Surrogate-model predictions

tetragonal FePt(100) on hexagonal Ti3Se4(10-10)
functional: ML-predicted r²SCAN+rVV10
ideal work of separation: 2.68 J/m2

monoclinic Lu2WO6(001) on cubic Y2O3(110)
functional: ML-predicted r²SCAN+rVV10
ideal work of separation: 2.45 J/m2

hexagonal AlB2(10-12) on tetragonal KN3(001)
functional: ML-predicted r²SCAN+rVV10
remark: this method failed a lab check: work of separation
ideal work of separation: 1.14 J/m2

Ca(001) deposited on Hf-ended SrHfO3(101)
functional: ML-predicted r²SCAN+rVV10
remark: this method failed a lab check: a work of adhesion's change between two substrates
ideal work of separation: 1.15 J/m2

cubic Mo3Ge(111) on hexagonal ThNi2(0001)
functional: ML-predicted r²SCAN+rVV10
ideal work of separation: 5.08 J/m2

cubic Nb3Ge(100) on cubic SrCl2(110)
functional: ML-predicted r²SCAN+rVV10
remark: this method failed a lab check: work of separation
ideal work of separation: 0.76 J/m2

cubic K2PdCl6(111) on rhombohedral Ba2NF(01-12)
functional: ML-predicted r²SCAN+rVV10
ideal work of separation: 1.05 J/m2

cubic Li3Sb(111) on tetragonal BaTe3(100)
functional: ML-predicted r²SCAN+rVV10
ideal work of separation: 0.97 J/m2

rhombohedral Ba3V2O8(0001) on trigonal HfS2(0001)
functional: ML-predicted r²SCAN+rVV10
ideal work of separation: 0.27 J/m2

tetragonal Ti2N(110) on hexagonal YGa2(0001)
functional: ML-predicted r²SCAN+rVV10
ideal work of separation: 3.39 J/m2

Pm-3m Sr3SnO(100) on Cmcm YSi(001)
functional: ML-predicted r²SCAN+rVV10
ideal work of separation: 1.39 J/m2

cubic NdPt2(110) on cubic YIr2(100)
functional: ML-predicted r²SCAN+rVV10
ideal work of separation: 3.68 J/m2

monoclinic TiO(20-1) on orthorhombic NiSi(111)
functional: ML-predicted r²SCAN+rVV10
ideal work of separation: 2.74 J/m2

tetragonal TaAs(001) on trigonal PtSe2(0001)
functional: ML-predicted r²SCAN+rVV10
ideal work of separation: 1.52 J/m2

tetragonal TlInTe2(110) on cubic CdS(110)
functional: ML-predicted r²SCAN+rVV10
ideal work of separation: 0.72 J/m2

cubic TbZn(111) on cubic Cs(111)
functional: ML-predicted r²SCAN+rVV10
ideal work of separation: 0.84 J/m2

cubic ScAuSn(110) on cubic Si(100)
functional: ML-predicted r²SCAN+rVV10
ideal work of separation: 2.31 J/m2

hexagonal TaB2(10-12) on cubic Na3OCl(100)
functional: ML-predicted r²SCAN+rVV10
remark: this method failed a lab check: work of separation
ideal work of separation: 1.93 J/m2

NiAl(110) deposited on SrMoO3(110)
functional: ML-predicted r²SCAN+rVV10
remark: this method has passed no lab check, and failed one on pairs that react
ideal work of separation: 1.49 J/m2

I4/mmm PbF4(001) on I4/mmm Sr2TiO4(001)
functional: ML-predicted r²SCAN+rVV10
ideal work of separation: 0.88 J/m2

orthorhombic Zr3AlN(001) on orthorhombic Ga(100)
functional: ML-predicted r²SCAN+rVV10
ideal work of separation: 2.55 J/m2

I4/m Zr5Te4(110) on P-6m2 TaN(11-20)
functional: ML-predicted r²SCAN+rVV10
ideal work of separation: 1.98 J/m2

cubic Cs(110) on cubic LiZnN(110)
functional: ML-predicted r²SCAN+rVV10
remark: this method failed a lab check: work of separation
ideal work of separation: 0.44 J/m2

hexagonal TaB2(0001) on hexagonal NbSi2(0001)
functional: ML-predicted r²SCAN+rVV10
ideal work of separation: 5.2 J/m2